Calculated results with some random noise added

| crystal | space group | case | theory | remark | result |
|---|---|---|---|---|---|
| germanium | - | H on interstitial sites carrying total charge -1 | approximate r2SCAN | - | energy barrier for diffusion (excluding formation) (in all three dimensions) 0.66 eV |
| CaF2 | - | -1 state of As atom at an interstitial site, fluorite-type | approximate HSE06 | - | migration barrier (within the (1 1 1) plane) 0.14 eV |
| SiC | - | As_i^+1, 3C, unpaired electrons: 2 | approximate HSE06 | If the spin changes on the way, to 0 unpaired electrons, the barrier in r2SCAN could be as low as 3.18 eV; If the spin changes on the way, to 0 unpaired electrons, the barrier in HSE06 could be as low as 3.10 eV | migration barrier (in all three dimensions) 3.08 eV |
| Ga2O3 | - | Co in interstitial configuration [+3], β-phase | approximate r2SCAN | r2SCAN's barrier changed by -0.31 eV from the smaller supercell to the larger, so it may not be converged in the cell's size; At the highest saddle the closed shell isn't the lowest electronic state; If the spin changes on the way, to 4 unpaired electrons, the barrier in r2SCAN in the smaller cell could be as low as 1.05 eV; In r2SCAN, in the smaller cell, this record's own spin lies at only 0.96 eV at the highest saddle of the path with 4 unpaired electrons; If the spin changes on the way, to 2 unpaired electrons, the barrier in r2SCAN could be as low as 0.83 eV; If the spin changes on the way, to 2 unpaired electrons, the barrier in HSE06 could be as low as 0.78 eV; In r2SCAN, in the smaller cell, this record's own spin lies at only 0.80 eV at the highest saddle of the path with 2 unpaired electrons | migration barrier (along [0 1 0]) 2.12 eV |
| InGaZnO4 | - | +2 state of mobile interstitial Be, ordered crystalline | approximate r2SCAN | - | energy barrier for diffusion (excluding formation) (along [0 1 0]) 1.18 eV |
| HfO2 | Pca21 | Ni migration by the interstitial mechanism, polar orthorhombic, charge +2, unpaired electrons: 2 | approximate r2SCAN | - | rate-limiting migration barrier (along [0 0 1]) 2.28 eV |
| La2O3 | - | +1 state of interstitial Co, hexagonal, unpaired electrons: 2 | approximate HSE06 | - | migration energy (within the (0 0 1) plane) 0.79 eV |
| hafnon, HfSiO4 | - | 0 state of mobile interstitial Zn | approximate r2SCAN | - | hopping barrier for long-range diffusion (along [0 0 1]) 0.52 eV |